Estimates for ideal, clean interfaces

crystal, method, remark, work of separation [J/m²]
Si(100)/CaGa4O7(110) stack, ML-r2SCAN+rVV10, -, 2.47
TiIr3(100)/Mo2B(101) stack, ML-r2SCAN+rVV10, -, 6.01
LaPd3(110)/Ag2SO4(011) stack, ML-r2SCAN+rVV10, this method failed a lab check: work of separation, 2.77
Pm-3m TbMg(110) on I4/mmm Sr3Ti2O7(001), ML-r2SCAN+rVV10, this method failed a lab check: work of separation, 1.45
V3Sb(110)/Cr(110) stack, ML-r2SCAN+rVV10, -, 4.52
I4/mmm Gd2BiO2(001) on I41/amd TiO2(112), ML-r2SCAN+rVV10, this method failed a lab check: work of separation, 2.6
Rb2O(110)/CuBr(110) stack, ML-r2SCAN+rVV10, -, 0.55
P-3m1 Zr5Te6(10-10) on I4/mmm Pt2Si(101), ML-r2SCAN+rVV10, -, 1.89